Values estimated by a neural network for real and hypothetical materials

With ML-r²SCAN+rVV10 with HSE06 band edges, we obtain for Ba on Cs's site in CsOH·3H2O (P21/c) (remark: further charges may be stable) a (+1/0) CTL above the VBM of 6.3 eV. With ML-DFT-HSE06, we obtain for CrMn2(PO4)3 (C2/c) an estimated E$_{gap}$ of 2.3 eV. Calculations on tetragonal La$_{2}$Rh$_{4}$SnGe$_{3}$ (P-4m2) with ML-DFT-r2SCAN yield a plasma energy ħω_p of 3.8 eV. Calculations on YbCoIn5 (P4/mmm) with ML-DFT-r2SCAN yield a bulk resistivity at room temperature of 13 micro-ohm cm. Calculations on monoclinic C$_{16}$Li$_{13}$Br$_{2}$NO (P2$_{1}$/m) with ML-r²SCAN+rVV10 yield a m$_{h}$* of 1.2 mₑ. Calculations on amorphous Ti55Si32Y13 oxide with an ML model of a learned potential yield a mass density of 3.7 g/cm³. Calculations on interstitial Al in CaAl2O4 (P-3m1) with ML-DD-RSH-CAM (remark: further charges may be stable) yield a (+1/0) CTL above the VBM of 7.2 eV. Calculations on amorphous 77.3TeO$_{2}$·10.8P$_{2}$O$_{5}$·9.1TiO$_{2}$·2.8Al$_{2}$O$_{3}$ with ML-r²SCAN with HSE06's shift (remark: a learned potential made the glass; this method failed a lab check) yield an estimated Tauc gap of 3.6 eV. Calculations on monoclinic Ba$_{2}$TeO$_{5}$ (C2) (temperature: 300) with ML-DFT-r2SCAN yield an average LTC at 300 K excluding isotope scattering, from r2SCAN Boltzmann transport calculations of 1.3 W/m·K. With ML-DFT-r2SCAN, we obtain for hexagonal MgV$_{8}$Pb$_{3}$O$_{27}$ (P6$_{3}$/mmc) an electron band mass of 2.2 mₑ. Calculations on Rb4NiPtN4 (P-3m1, no. 164) with ML-r²SCAN+rVV10 yield a K$_{0}$ of 37 GPa. With ML-r²SCAN+rVV10, we obtain for Pmmn Cu3Ge(001) on Fd-3m Sn(100) (remark: this method failed a lab check) a work per unit area to separate the interface into two free surfaces of 1.5 J/m2. Calculations on Fe7(HPO4)4(PO4)2 (P-1) with ML-PBEsol+U yield a high-frequency dielectric constant of 3.2. Calculations on Sr solute in Ni at 550 K with ML-DFT-r2SCAN yield a grain boundary segregation free energy of -2.2 eV. Calculations on a TiN(001) coating on YPO$_{4}$(100) (zircon type) with ML-r²SCAN+rVV10 (remark: this method failed a lab check) yield a reversible work per unit area to separate the interface into two free surfaces of 0.8 J/m2. Calculations on the Sr$_{0.5}$Pb$_{0.5}$TiO$_{3}$/BaZr$_{0.5}$Sn$_{0.5}$O$_{3}$ heterojunction on a (001) KTa$_{0.5}$Nb$_{0.5}$O$_{3}$ substrate with an ML model of a dielectric-dependent hybrid+SOC (remark: this method failed a lab check) yield a conduction band offset of BaZr$_{0.5}$Sn$_{0.5}$O$_{3}$ with respect to Sr$_{0.5}$Pb$_{0.5}$TiO$_{3}$ of 2.7 eV. With ML-DFT-r2SCAN, we obtain for tetragonal SrCa$_{3}$Cu (P4$_{2}$/mcm) a formation energy from the elements of 0.0 eV/atom. With ML-DFT-r2SCAN, we obtain for the a-SiO$_{2}$/a-HfO$_{2}$ interface with Pm–Li oxide interlayer (cation ratio 75:25) (remark: a learned potential made the glass; this method failed a lab check; the HfO2 is largely crystalline) a ΔV$_{T}$ of -0.67 V. With ML-DFT-r2SCAN, we obtain for cubic Sr$_{26}$CaO$_{27}$ (Fm-3m) a m$_{h}$* of 1.9 mₑ. With ML-DFT-HSE06, we obtain for orthorhombic KHg$_{2}$(SO$_{3}$)Cl$_{3}$ (Cmc2$_{1}$) a high-frequency dielectric constant of 3.1. Calculations on Y in Ni at 500 K with ML-DFT-r2SCAN yield a grain boundary segregation free energy of -1.7 eV. Calculations on amorphous Al$_{0.96}$Si$_{0.04}$O$_{0.776}$N$_{0.496}$ with ML-r²SCAN+rVV10 (remark: a learned potential made the glass) yield a ΔE$_{form}$ of -2.4 eV/atom. With ML-r²SCAN+rVV10, we obtain for amorphous 37Al$_{2}$O$_{3}$·34.2TiO$_{2}$·28.8MgO (remark: a learned potential made the glass) an E-modulus of 135 GPa. With ML-DFT-r2SCAN, we obtain for a (001) slab of monoclinic BaSb$_{2}$S$_{4}$ (Cc) a valence band maximum below the vacuum level of 5.2 eV.